Estimates for ideal, clean interfaces

crystal; method; remark; W_sep [J m⁻²]
trigonal AlPO₄(0001) on ε-GaSe(0001); ML-estimated r²SCAN+rVV10; -; 0.29
monoclinic Pt₃Si(11-1) on tetragonal AgLaOS(001); ML-estimated r²SCAN+rVV10; this method failed a lab check: work of separation; 1.97
orthorhombic YGe(001) on MAX-phase Ti₂GaN(0001); ML-estimated r²SCAN+rVV10; -; 2.92
cubic V₃Ge(100) on orthorhombic V₂C(111); ML-estimated r²SCAN+rVV10; -; 4.69
fcc Cu(110) on orthorhombic HfSi(210); ML-estimated r²SCAN+rVV10; -; 2.77
cubic CdTe(110) on orthorhombic ZrGeTe₄(010); ML-estimated r²SCAN+rVV10; -; 0.17
tetragonal MnIr(112) on α-Ti₃AlC₂(0001); ML-estimated r²SCAN+rVV10; -; 4.57
tetragonal CuAl₂(101) on orthorhombic AgCu₂PS₄(010); ML-estimated r²SCAN+rVV10; this method failed a lab check: work of separation; 1.03
fcc Au(110) on orthorhombic NiSi(011); ML-estimated r²SCAN+rVV10; -; 2.49
cubic LaSn₃(111) on cubic VN(100); ML-estimated r²SCAN+rVV10; -; 1.11
tetragonal WSi₂(101) on tetragonal Hf₂Si(101); ML-estimated r²SCAN+rVV10; -; 3.91
orthorhombic Si₂CN₄(100) on rhombohedral LiCoO₂(0001); ML-estimated r²SCAN+rVV10; -; 0.5
tetragonal Ta₃B₂(100) on SiO₂(110) [I-42d]; ML-estimated r²SCAN+rVV10; this method failed a lab check: work of separation; 2.3
tetragonal Mo₅Si₃(110) on hexagonal Zr₅Si₃(10-10); ML-estimated r²SCAN+rVV10; -; 3.92
TaN(10-10) [P-6m2] on CsCl-type ThTe(100); ML-estimated r²SCAN+rVV10; -; 3.33
P-3m1 BaMg2P2(0001) on R-3m Bi2Te2Se(0001); ML-estimated r²SCAN+rVV10; -; 0.55
monoclinic BiO₂(111) on rhombohedral RbTmO₂(10-14); ML-estimated r²SCAN+rVV10; -; 1.34
Cd(0001) deposited on Si₃N₄(0001) (β-silicon nitride structure); ML-estimated r²SCAN+rVV10; this method failed its lab check; 0.94
monoclinic TaSb₂(20-1) on hexagonal Sr(0001); ML-estimated r²SCAN+rVV10; -; 1.79
P-6m2 LiPd(10-10) on R-3m Ba3Nb2O8(01-12); ML-estimated r²SCAN+rVV10; this method failed a lab check: work of separation; 0.88
Fm-3m Au(111) on R-3 MgPdF6(0001); ML-estimated r²SCAN+rVV10; this method failed a lab check: work of separation; 0.95
tetragonal ZrSiSe(001) on monoclinic SrBi₂O₄(100); ML-estimated r²SCAN+rVV10; this method failed a lab check: work of separation; 0.3
Ta(110) deposited on In₂O₃(01−12) (corundum structure); ML-estimated r²SCAN+rVV10; this method failed a lab check: a work of adhesion's change between two substrates; 3.67
cubic TaC(100) on cubic LiZn(111); ML-estimated r²SCAN+rVV10; -; 1.48
rutile RuO₂(100) on MAX-phase Ti₂GaN(10-10); ML-estimated r²SCAN+rVV10; -; 2.87
monoclinic Nb₂Se(001) on hexagonal PtSn(10-10); ML-estimated r²SCAN+rVV10; -; 1.06
pyrochlore Bi₂Ir₂O₇(111) on trigonal HfSe₂(0001); ML-estimated r²SCAN+rVV10; this method failed a lab check: work of separation; 0.94
hexagonal PtSn(10-10) on tetragonal NbAs(103); ML-estimated r²SCAN+rVV10; -; 1.31
hexagonal MgB₂(10-10) on rhombohedral Al₂O₃(0001); ML-estimated r²SCAN+rVV10; this method failed a lab check: work of separation; 1.66
SiO₂(110) [I-42d] on tetragonal BaMoO₄(101); ML-estimated r²SCAN+rVV10; -; 1.48
α-Ta(100) on hexagonal NbN(10-10); ML-estimated r²SCAN+rVV10; -; 4.01
Cmcm Hf3AlN(021) on Pnma SrY2O4(001); ML-estimated r²SCAN+rVV10; this method failed a lab check: work of separation; 2.13